Estimates, from a fitted model

# ML-estimated enthalpy of formation [eV atom⁻¹]
Pnma Cr3N2 is -0.53
HgGaLiF6 is -2.5
ordered Cl2Hg0.5Zn0.5 is -1.1
PtW3 is -0.07
WRuBa2O6 is -2.5
W3Ga7 is -0.04
Sr2ZnF6 is -3.7
NiSe0.63S0.7 is -0.40
Zr0.75C0.25N0.56 is -1.7
C2/c Fe4B3 is -0.31
GaNa3N2 is -0.33
TbNaCs2Cl6 is -2.5
FeBF5 is -2.8
SnSeO4 is -1.4
Cs3OsN11 is 0.12
CuPt2S5 is -0.36
Tl2FeO4 is -1.2
Al2Sr3F12 is -4.1
SmIn3Pb2S8 is -0.9
Mn5.76Fe0.24N5.4 is -0.42
Fd-3m Ge0.8Sn0.2 is 0.01
MoRb2Br6 is -1.3
CrLiC2 is -0.09
S3Si2 is -0.73